crystal	theory	remark	result
InAlAs (In fraction 0.5)/In$_{0.5625}$Al$_{0.4375}$As$_{0.75}$Sb$_{0.25}$ heterojunction grown on Zn$_{0.625}$Cd$_{0.375}$Se(001)	ML-HSE06+SOC	this method failed a lab check	hole barrier from the first layer into the second -0.48 eV
NpCl$_3$ (2L)	ML-r2SCAN+rVV10	this method failed a lab check	work of separation 0.301 J/m²